Compound; Space group; Method; Predicted band gap [eV]
monoclinic SrCuInTe3; P21/m, monoclinic; ML-DD-RSH-CAM with spin-orbit coupling; 0.9
BaNb4PbO6; I4/mmm; ML-hybrid DFT (HSE06); 0.0
monoclinic Cu3In14S24; Cm, monoclinic; ML-hybrid DFT (HSE06); 0.1
tetragonal Zn2SnGeAs4; I-4, tetragonal; ML-DD-r²SCANH with spin-orbit coupling; 0.8